Estimated by a model fitted to DFT

Within estimated r²SCAN+rVV10, ZnGeN$_2$(010) (Pna2$_1$) with a NiSi(001) (Pnma) overlayer (remark: this method failed a lab check: work of separation) is found to have a work of separation of 2.6 J/m². GaN(110) (F$\bar{4}$3m) with a Bi(0001) (R$\bar{3}$m) overlayer was studied in estimated r²SCAN+rVV10 (remark: this method failed a lab check: work of separation), where its work of separation equals 0.5 J/m². Al$_2$O$_3$(0001) (R$\bar{3}$c) with a VFeSb(110) (F$\bar{4}$3m) overlayer was studied in estimated r²SCAN+rVV10, where its work of separation equals 1.1 J/m². Within estimated r²SCAN+rVV10, CuZn(110) in contact with VSi-ended V$_3$Si(001) (remark: this method has passed no lab check, and failed one on pairs that react) is found to have a work of separation of 3.6 J/m². Nb$_3$B$_2$(110) (P4/mbm) with an Au(111) (Fm$\bar{3}$m) overlayer was studied in estimated r²SCAN+rVV10, where its work of separation equals 4 J/m². Within estimated r²SCAN+rVV10, Cs$_2$ZrCl$_6$(100) (Fm$\bar{3}$m) with a BN(110) (F$\bar{4}$3m) overlayer is found to have a work of separation of 0.2 J/m². Fe(110) on ZnTiO3(0001) (ilmenite structure) was studied in estimated r²SCAN+rVV10 (remark: this method failed a lab check: a work of adhesion's change between two substrates), where its work of separation equals 1.4 J/m². Within estimated r²SCAN+rVV10, Ga$_2$O$_3$(100) (C2/m) with a CrB(010) (Cmcm) overlayer (remark: this method failed a lab check: work of separation) is found to have a work of separation of 2.7 J/m². Within estimated r²SCAN+rVV10, RbAu(110) (Pm$\bar{3}$m) with a Ca(100) (Fm$\bar{3}$m) overlayer (remark: this method failed a lab check: work of separation) is found to have a work of separation of 1.1 J/m². Within estimated r²SCAN+rVV10, Mg$_2$Si(110) (Fm$\bar{3}$m) with a LaGaO$_3$(100) (Pnma) overlayer is found to have a work of separation of 1.6 J/m². Within estimated r²SCAN+rVV10, MoC(10$\bar{1}$0) (P$\bar{6}$m2) with a Nb$_3$B$_4$(001) (Immm) overlayer is found to have a work of separation of 5.2 J/m². Within estimated r²SCAN+rVV10, PdCoO$_2$(01$\bar{1}$2) (R$\bar{3}$m) with an YGe(010) (Cmcm) overlayer is found to have a work of separation of 2.6 J/m². Within estimated r²SCAN+rVV10, Ir(111) in contact with TaSi$_2$(10$\bar{1}$1) (remark: this method has passed no lab check, and failed one on pairs that react) is found to have a work of separation of 4.6 J/m². Within estimated r²SCAN+rVV10, SrCl$_2$(110) (Fm$\bar{3}$m) with a Ge(110) (Fd$\bar{3}$m) overlayer is found to have a work of separation of 0.4 J/m². W(100) (Im$\bar{3}$m) with a Ti$_3$InN(100) (Pm$\bar{3}$m) overlayer was studied in estimated r²SCAN+rVV10, where its work of separation equals 4.9 J/m². Within estimated r²SCAN+rVV10, CuAu$_3$(110) (Pm$\bar{3}$m) with a Pt$_3$Si(10$\bar{1}$) (C2/m) overlayer is found to have a work of separation of 2.8 J/m². Within estimated r²SCAN+rVV10, YIr$_2$(100) (Fd$\bar{3}$m) with a Zr$_2$InN(0001) (P6$_3$/mmc) overlayer is found to have a work of separation of 4.2 J/m². Within estimated r²SCAN+rVV10, Pm-3m TmAu(110) on Pm-3n V3Sn(110) is found to have a work of separation of 3.3 J/m². Within estimated r²SCAN+rVV10, Pnma Ni3B(010) on Pm-3m SrMg(100) is found to have a work of separation of 3.3 J/m². Ta$_5$N$_6$(10$\bar{1}$0) (P6$_3$/mcm) with an Ir$_3$Si(001) (I4/mcm) overlayer was studied in estimated r²SCAN+rVV10, where its work of separation equals 5.1 J/m². Within estimated r²SCAN+rVV10, Fm-3m Pt(111) on Pbcn Mo2C(010) is found to have a work of separation of 4.7 J/m². WN(0001) (P$\bar{6}$m2) with a Ni$_2$Ge(100) (Pnma) overlayer was studied in estimated r²SCAN+rVV10, where its work of separation equals 4.3 J/m². BaSnO$_3$(100) (Pm$\bar{3}$m) with a CuAlTe$_2$(001) (I$\bar{4}$2d) overlayer was studied in estimated r²SCAN+rVV10, where its work of separation equals 0.6 J/m². Within estimated r²SCAN+rVV10, I4/mmm ZrAl3(001) on I-42d CaGeN2(001) (remark: this method failed a lab check: work of separation) is found to have a work of separation of 2.6 J/m².